Estimates, from a fitted model

# ML-estimated C11 [GPa]; ML-estimated bulk modulus B [GPa]; ML-estimated thermal conductivity [W/m·K]; ML-estimated volume per atom [Å³]
CoGa2CdNa6S8: 57 36.4 1.2 22
MgCu: 87 69 200 15.5
Dy-Gd compound Dy0.94Gd0.06: 71 42.1 7.3 31
mercury cadmium fluoride (Hg0.15Cd0.85F2) (Fm-3m): 171 101 2.2 13.1
Sc2Ga3P5: 130 75 6.7 20
Cl3HfI4K3: 21.7 12.6 0.49 36
Cs3NaCr2O8 (P-3m1): 53 28.2 1.3 19.2
Mg-Pt compound Mg23Pt6: 98 61 46 19.8